All results below come from a machine-learned surrogate that estimates what the named method would give; none is a calculation or measurement. Some random noise has been added.

The ML-HSE06 hybrid DFT value of the pairing energy for neutral defects (energy cost of separating the pair) for Sr on Si's site next to interstitial Cr in diamond cubic Si (Fd-3m) is about 2.8 eV.
Note on Ga(010) bonded to Nb2O5(111) with carbon at an areal density of 7.9 nm^-2 in between (remark: this method failed a lab check: a work of adhesion's change between two substrates): work of separation with ML-r2SCAN+rVV10 is 0.88 J/m^2.
The ML-r2SCAN+rVV10 relaxed separation work for TiN(001)/Mo2C(111) with a sheet density of 7.5e14 carbon atoms per cm² between film and substrate (remark: this method has passed no lab check, and failed one on pairs that react) is 1.8 J/m^2.
Going by ML-HSE06 hybrid DFT, the binding energy Eb for neutral pair from neutral constituents (> 0 is attractive) for a Re-on-Ga substitution adjacent to the vanadium interstitial in GaAs (gallium arsenide) should be about 2.1 eV.
The ML-r2SCAN+rVV10 result for the relaxed work of separation (cost per unit area of detaching the film, with the impurity on the more favourable face) of Sb(0001) on Sc2O3(110) with aluminum at an areal density of 5.9 nm^-2 where the two meet (remark: this method failed a lab check: a work of adhesion's change between two substrates) is 1.08 J/m^2.
ML-r2SCAN+rVV10 | TiB(210) covered first with carbon at a coverage of 0.56 ML and then with Mg(0001) (remark: this method has passed no lab check, and failed one on pairs that react) | relaxed work of adhesion | about 1.94 J/m^2
